Machine-learning estimates, not calculations

[surrogate r2SCAN+rVV10] P-31c Ti3O(0001) on P63/mmc Hf2S(0001): separation work = 4 J m-2
[surrogate r2SCAN+rVV10] tetragonal Nb5Se4 (100)/sulvanite-type Cu3TaTe4 (110) junction (remark: this method failed a lab check: work of separation): separation work = 0.4 J m-2
[surrogate r2SCAN+rVV10] interface between Nb (110) and Mo5Si3 (101) (remark: this method has passed no lab check, and failed one on pairs that react): ideal work of separation (W_sep) = 4.5 J m-2
[surrogate r2SCAN+rVV10] cubic SiGe (110)/orthorhombic Ag2SiO3 (001) junction: separation work = 2.2 J m-2
[surrogate r2SCAN+rVV10] interface between Ir (001) and CoSi (001) (remark: this method has passed no lab check, and failed one on pairs that react): ideal work of separation (W_sep) = 4.7 J m-2
[surrogate r2SCAN+rVV10] hexagonal close-packed Lu (10-11)/cubic V3Ge (100) junction: separation work = 3.4 J m-2
[surrogate r2SCAN+rVV10] trigonal Hf2N2S (01-11)/orthorhombic InPO4 (010) junction: separation work = 1.1 J m-2
[surrogate r2SCAN+rVV10] Fm-3m ThN(100) on F-43m GaSb(110) (remark: this method failed a lab check: work of separation): separation work = 1.5 J m-2